Machine-learning estimates, not calculations

* Si-I, Bi on Si's site next to F on Si's site: ML-estimated HSE06 binding energy with the Fermi level at the conduction band's bottom 1.9 eV
* rock-salt MgO, nearest-neighbor pair of Hf replacing a Mg atom and C in place of one O atom: ML-predicted HSE06 binding energy (attraction positive) for C_O(-2) + Hf_Mg(+2) → C_O–Hf_Mg(0) 3.09 eV
* wurtzite AlN, nearest-neighbor pair of P substituting for Al and Be replacing an Al atom: ML-predicted HSE06 binding energy (positive if they attract) (Be_Al(-1) + P_Al(+2) → Be_Al–P_Al(+1)) 1.21 eV
* HfZrO4 (space group Pc), one Sr atom in place of a host Hf atom and an extra Li atom between lattice sites side by side, an ordered alloy: ML-HSE06 binding energy (positive if they attract) (Fermi level at the conduction band's bottom) 0.22 eV
* low quartz (SiO2), Sb on Si's site next to interstitial Li: estimated HSE06 binding energy (positive if they attract) (Fermi level at the valence band's top) -1.1 eV
* monoclinic HfO2, Lu on Hf's site next to Sn on Hf's site: estimated HSE06 neutral binding energy 0.15 eV
* crystalline InGaZnO4, with Ga and Zn ordered in rows, Y in place of one Ga atom beside Ba in place of one In atom: ML-HSE06 binding energy associated with Ba_In(-1) + Y_Ga(0) → Ba_In–Y_Ga(-1) 0.04 eV
* Ge-I, interstitial Li next to interstitial Li: ML-HSE06 neutral complex dissociation energy 0 eV
* monoclinic ZrO2 (space group P21/c), As_Zr-O_i pair: ML-predicted HSE06 complex binding energy, As_Zr(+1) + O_i(+2) → As_Zr–O_i(+3) 0.03 eV
* sinoite (Si2N2O), nearest-neighbor pair of Si at an O site and Cl at a N site: surrogate HSE06 binding energy (Fermi level at the valence band's top) -1.69 eV
* 2H-MoS2 (space group P63/mmc), complex of rhenium replacing a molybdenum atom and tellurium at a sulfur site: estimated HSE06 binding energy when E_F lies at the valence band's top -0.01 eV
* alpha-quartz GeO2 (space group P3121), nearest-neighbor pair of substitutional S on the O sublattice and In replacing a Ge atom: ML-estimated HSE06 binding energy of the pair in charge state +1 2.36 eV